Provenance: each value below was estimated by a machine-learned model emulating the named method, and none was calculated or measured. Some random noise has been added.

Applied to a cobalt–germanium defect pair (Co(Hf)–Ge(Hf)) in ordered Hf₀.₅Zr₀.₅O₂ (#7, ordered alloy), estimated HSE gives the binding energy (positive if they attract) (between neutral defects) as 0.9 eV.
Turning to a Sr_Sn-Zn_i pair in tetragonal stannous oxide, the estimated HSE association energy (neutral pair from neutral constituents, isolated defects minus complex) amounts to 0.19 eV.
In this work, the binding energy (positive if they attract) (between neutral defects) for a defect pair of an aluminum vacancy defect and a rhenium-for-aluminum substitution in θ-aluminium oxide (C2/m, monoclinic) at the estimated HSE level is 3.9 eV.
Estimated binding energy for neutral pair from neutral constituents (positive = bound) for the N_i-Ta_i complex in bixbyite In2O3 (Ia-3, cubic) (estimated HSE): 5.1 eV.
The binding energy (positive if they attract) (between neutral defects) that estimated HSE assigns to B on Si's site next to interstitial Ag in 3C-SiC (F-43m) is 4.6 eV.
Applied to substitutional Sb on the O site next to a Sc interstitial defect (Sb_O–Sc_i) in cassiterite (SnO2), estimated HSE gives the binding energy of the complex (neutral defects, energy cost of separating the pair) as about 0.0 eV.
The estimated HSE number for the Eb (neutral defects, positive = bound) of interstitial O next to interstitial Ti in InGaZnO4 (P2/m, an ordered alloy) is 4.81 eV.
Modelling interstitial vanadium paired with interstitial F in cassiterite (SnO2) with estimated HSE, one finds that the complex binding energy (energy released on pairing) for neutral pair from neutral constituents is 3.5 eV.
Entry for the nearest-neighbour configuration of an adsorbed Hf atom and Hf on the Te sublattice in 1L MoTe₂: estimated HSE association energy (energy released on pairing, with all species neutral) = 1.13 eV.
Note that the estimated HSE pairing energy for neutral pair from neutral constituents (isolated defects minus complex) for the complex formed by Sc at an interstitial site and a substitutional Si impurity at the O site in bromellite (BeO) is 3.4 eV.
Result for Cr on Al's site next to S on N's site in wurtzite AlN (P63mc), estimated HSE level, binding energy (positive if they attract) (between neutral defects): 1.20 eV.
Estimated HSE | interstitial Na next to interstitial Pt in theta-Al2O3 (C2/m) | E_bind (neutral pair from neutral constituents, > 0 is attractive) | 1.9 eV
Result for calcium at the zinc position complexed with zirconium at the zinc position in GaInO4Zn (P2/m, No. 10, an ordered alloy), estimated HSE level, complex binding energy (neutral pair from neutral constituents, energy cost of separating the pair): about 0.6 eV.
Checked the estimated HSE binding energy (positive if they attract) (between neutral defects) for As on Sb's site next to Cl on Sb's site in zinc-blende GaSb (F-43m) and got 0.3 eV.
Here the E_b (neutral defects, isolated defects minus complex) for an oxygen–oxygen defect pair (Oᵢ–O_As) in zinc-blende gallium monoarsenide is given by estimated HSE as 1.7 eV.
At the estimated HSE level, the binding energy of the complex for neutral pair from neutral constituents (energy released on pairing) for a vacancy of La next to interstitial Pt in hexagonal La2O3 (P-3m1) is 6.4 eV.
